Estimated by a model fitted to DFT

Cr (110) deposited on Zr-terminated orthorhombic perovskite-structured SrZrO₃ (010) by ML-r²SCAN+rVV10 (remark: this method failed a lab check: a work of adhesion's change between two substrates) => interfacial cleavage energy 1.7 J/m^2